Output of a DFT surrogate for possibly hypothetical materials (not simulated directly)

Q: What does ML-r2SCAN give for F7 Ge1 Yb1 (P2₁) (300 K)?
A: The κL (isotopically pure) is 1.94 W/mK.

Q: What does ML-r2SCAN give for Ga4SiO8 (C2/m) (at 300 K)?
A: The κL (isotopically pure) is 11.9 W/mK.

Q: What does ML-r2SCAN give for Cs2 Na2 O4 Ti1 (P1̄) (300 K)?
A: The κL (isotopically pure) is 1.07 W/mK.

Q: What does ML-r2SCAN give for Mg1 Nb1 O9 Sr3 Ta1 (P3m1) (300 K)?
A: The κL (isotopically pure) is 3.11 W/mK.

Q: What does ML-r2SCAN give for Ag1 Ga4 Li1 Se1 Te6 (Imm2) (300 K)?
A: The κL (isotopically pure) is 2.59 W/mK.

Task: estimate the ML-r2SCAN+rVV10 result for SnSi (F-43m).
Answer: Tr(κL)/3 of the isotopically pure material at 300 K (BTE, r2SCAN functional) 102 W/mK

Q: What does ML-r2SCAN give for C16 Si15 Sn1 (I4̄3m) (temperature: 300)?
A: The Tr(κL)/3 of the isotopically pure material at 300 K (BTE, r2SCAN functional) is 189 W/mK.

Task: estimate the ML-r2SCAN+rVV10 result for As2 Be3 S2 Si1 (P4̄m2) (temperature: 300).
Answer: Tr(κL)/3 of the isotopically pure material at 300 K (BTE, r2SCAN functional) 97 W/mK

Q: What does ML-r2SCAN give for RbNaTe5 (Cm)?
A: The Tr(κL)/3 of the isotopically pure material at 300 K (BTE, r2SCAN functional) is 0.46 W/mK.

Q: What does ML-r2SCAN give for YScO4H2 (R-3m) (at 300 K)?
A: The κL (isotopically pure) is 8.1 W/mK.

Q: What does ML-r2SCAN give for ZrHfO4 (P2/c) (temperature: 300)?
A: The Tr(κL)/3 of the isotopically pure material at 300 K (BTE, r2SCAN functional) is 8.2 W/mK.

Q: What does ML-r2SCAN give for CsRb2Ag3Bi2 (R-3m) (at 300 K)?
A: The κL (isotopically pure) is 0.45 W/mK.

Task: estimate the ML-r2SCAN result for Ba3BeHgGe2As18 (I-4) (at 300 K).
Answer: κL (isotopically pure) 0.55 W/mK

Q: What does ML-r2SCAN+U give for Ga1 O3 V1 (R3c) (300 K)?
A: The κL (isotopically pure) is 10.0 W/mK.

Task: estimate the ML-r2SCAN+rVV10 result for Ba2 Sn1 Te3 (P3̄m1).
Answer: Tr(κL)/3 of the isotopically pure material at 300 K (BTE, r2SCAN functional) 0.94 W/mK

Q: What does ML-r2SCAN give for EuBi2O4Cl (P4/mmm) (at 300 K)?
A: The κL (isotopically pure) is 7.1 W/mK.

Q: What does ML-r2SCAN give for Cs2CN2 (P3) (at 300 K)?
A: The κL (isotopically pure) is 0.80 W/mK.

Task: estimate the ML-r2SCAN result for Cu1 Li16 O15 Pt2 Zr1 (Pnma) (300 K).
Answer: κL (isotopically pure) 4.6 W/mK

Task: estimate the ML-r2SCAN result for Ag2 Fe2 H15 K3 La1 Lu1 (I4̄2d) (temperature: 300).
Answer: Tr(κL)/3 of the isotopically pure material at 300 K (BTE, r2SCAN functional) 1.98 W/mK

Task: estimate the ML-r2SCAN+rVV10 result for Hg4BeS5 (I-4) (at 300 K).
Answer: κL (isotopically pure) 0.48 W/mK

Task: estimate the ML-r2SCAN result for Ca1 Ni1 S4 Sr2 (I4/mmm) (300 K).
Answer: κL (isotopically pure) 4.0 W/mK

Q: What does ML-r2SCAN give for Ag8 Al7 B1 O16 (P1) (temperature: 300)?
A: The Tr(κL)/3 of the isotopically pure material at 300 K (BTE, r2SCAN functional) is 1.24 W/mK.

Task: estimate the ML-r2SCAN result for Co7 La7 Si1 Sn4 Te7 (F4̄3m) (300 K).
Answer: κL (isotopically pure) 1.51 W/mK

Task: estimate the ML-r2SCAN+U result for SrCoP2O7 (P21/m) (at 300 K).
Answer: κL (isotopically pure) 2.40 W/mK

Task: estimate the ML-r2SCAN+rVV10 result for P6 Pa1 S12 (C2/c) (300 K).
Answer: κL (isotopically pure) 1.24 W/mK

Task: estimate the ML-r2SCAN result for In1 Nd2 O6 Sc1 (P31m) (temperature: 300).
Answer: Tr(κL)/3 of the isotopically pure material at 300 K (BTE, r2SCAN functional) 4.8 W/mK

Task: estimate the ML-r2SCAN+rVV10 result for Cd1 Fr1 Gd1 Te3 (Cmcm) (300 K).
Answer: κL (isotopically pure) 0.91 W/mK

Q: What does ML-r2SCAN+rVV10 give for Ga4Bi4Se9S3 (I4cm)?
A: The Tr(κL)/3 of the isotopically pure material at 300 K (BTE, r2SCAN functional) is 0.76 W/mK.

Q: What does ML-r2SCAN give for HfSeO5 (C2/c) (at 300 K)?
A: The κL (isotopically pure) is 4.7 W/mK.

Task: estimate the ML-r2SCAN+rVV10 result for La2O(SO3)2 (Pba2) (at 300 K).
Answer: κL (isotopically pure) 1.32 W/mK

Task: estimate the ML-r2SCAN+U result for B2 Ir1 O6 Pb1 (R3̄) (300 K).
Answer: κL (isotopically pure) 4.9 W/mK

Task: estimate the ML-r2SCAN result for Ga2 N3 Y1 (Cmc2₁) (300 K).
Answer: κL (isotopically pure) 18.4 W/mK